According to ML-r2SCAN, a neutral O vacancy in monoclinic CrHfTiO₇ (chromium hafnium titanium oxide) (P2/c) (O-rich) has a formation energy E_f of 1.85 eV.
According to ML-r2SCAN, a neutral O vacancy in trigonal Au₂Hg₂Mg₉Ni₉O₂₆ (P312) (O-rich) has a formation energy E_f of 1.40 eV.
According to ML-r2SCAN, a neutral Ni vacancy in TiNiZn2 (Pmmn) (Ni-rich) has a formation energy E_f of 1.62 eV.
According to ML-r2SCAN, a neutral Ni vacancy in cubic Ni₂Pd₆B (nickel palladium boride) (Fm3̄m) (Ni-rich) has a formation energy E_f of 0.67 eV.
According to ML-r2SCAN, a neutral Nd vacancy in monoclinic Nd₂O₃ (neodymium oxide) (C2/m) (Nd-rich) has a formation energy E_f of 12.37 eV.
At the ML-r2SCAN level, a neutral Se vacancy in monoclinic Cu₆SSe₂ (C2/m) (Se-rich) shows a formation energy E_f of 2.09 eV.
According to ML-r2SCAN, a neutral O vacancy in monoclinic C₁₆H₁₉OP (Pc) (O-rich) has a formation energy E_f of 3.38 eV.
At the ML-r2SCAN level, a neutral Ge vacancy in monoclinic Ag₄Ba₅Ge₄Pd₂Sr₂ (P2₁/m) (Ge-rich) shows a formation energy E_f of 1.82 eV.
At the ML-r2SCAN+U level, a neutral O vacancy in orthorhombic BaCr₁₆O₃₇P₄V₂ (Aea2) (O-rich) shows a formation energy E_f of 4.08 eV.
At the ML-r2SCAN level, a neutral Zn vacancy in cubic OSe₇Zn₈ (F4̄3m) (Zn-rich) shows a formation energy E_f of 3.14 eV.
At the ML-r2SCAN level, a neutral Tl vacancy in TlGa2N3 (Cmc21) (Tl-rich) shows a formation energy E_f of 3.77 eV.
According to ML-r2SCAN, a neutral Cu vacancy in monoclinic intermetallic SrCu₂In (P2/m) (Cu-rich) has a formation energy E_f of 0.37 eV.
According to ML-r2SCAN, a neutral Nb vacancy in rhombohedral CNb₅Te₄ (R3̄m) (Nb-rich) has a formation energy E_f of 1.38 eV.
According to ML-r2SCAN, a neutral Rh vacancy in tetragonal intermetallic TaRh₈ (I4/mmm) (Rh-rich) has a formation energy E_f of 1.85 eV.
At the ML-r2SCAN level, a neutral Y vacancy in orthorhombic intermetallic YPt₂Sn (Cmcm) (Y-rich) shows a formation energy E_f of 4.44 eV.
At the ML-r2SCAN level, a neutral Pt vacancy in tetragonal intermetallic PtAgGa (P4/nmm) (Pt-rich) shows a formation energy E_f of 1.43 eV.
According to ML-r2SCAN, a neutral Ta vacancy in Ta3Fe3Ni8GePt8 (P4/mmm) (Ta-rich) has a formation energy E_f of 2.15 eV.
At the ML-r2SCAN+rVV10 level, a neutral Se vacancy in orthorhombic GeSe₂ (Ibam) (Se-rich) shows a formation energy E_f of 1.35 eV.
According to ML-r2SCAN+rVV10, a neutral O vacancy in triclinic C₁₀H₈O₃ (P1̄) (O-rich) has a formation energy E_f of 2.62 eV.
At the ML-r2SCAN level, a neutral N vacancy in tetragonal MgZrTi₂N (magnesium zirconium titanium nitride) (P4/mmm) (N-rich) shows a formation energy E_f of 4.62 eV.
According to ML-r2SCAN, a neutral Ir vacancy in monoclinic IrSe₂ (iridium selenide) (C2/c) (Ir-rich) has a formation energy E_f of 1.78 eV.
At the ML-r2SCAN level, a neutral Pd vacancy in orthorhombic CaPdSi (calcium palladium silicide) (Pnma) (Pd-rich) shows a formation energy E_f of 2.31 eV.
At the ML-r2SCAN level, a neutral N vacancy in orthorhombic Tm₃InN (thulium indium nitride) (Pnma) (N-rich) shows a formation energy E_f of 4.83 eV.
At the ML-r2SCAN level, a neutral Mg vacancy in MgPt5Si (P4/mmm) (Mg-rich) shows a formation energy E_f of 3.83 eV.
At the ML-r2SCAN level, a neutral N vacancy in orthorhombic Li₅MnN₂ (lithium manganese nitride) (Pmmm) (N-rich) shows a formation energy E_f of 2.88 eV.
At the ML-r2SCAN level, a neutral N vacancy in cubic V₄Zn₂N (vanadium zinc nitride) (Fd3̄m) (N-rich) shows a formation energy E_f of 4.26 eV.
According to ML-r2SCAN, a neutral Y vacancy in tetragonal intermetallic YZnAl (I4mm) (Y-rich) has a formation energy E_f of 2.70 eV.
According to ML-HSE06, a neutral Se vacancy in monoclinic Ca₄Hg₂Mg₆Se₁₅Zn₃ (Cc) (Se-rich) has a formation energy E_f of 1.94 eV.
At the ML-r2SCAN level, a neutral N vacancy in trigonal CNSb₂Sc₄ (P3̄m1) (N-rich) shows a formation energy E_f of 4.46 eV.
At the ML-r2SCAN level, a neutral O vacancy in monoclinic MgCrO₄ (magnesium chromium oxide) (P2/c) (O-rich) shows a formation energy E_f of 1.67 eV.
At the ML-r2SCAN+rVV10 level, a neutral In vacancy in rhombohedral Ir₃In₂P₂ (iridium indium phosphide) (R3̄m) (In-rich) shows a formation energy E_f of 2.27 eV.
At the ML-r2SCAN level, a neutral La vacancy in La2Cu4Sn3 (Cmce) (La-rich) shows a formation energy E_f of 3.11 eV.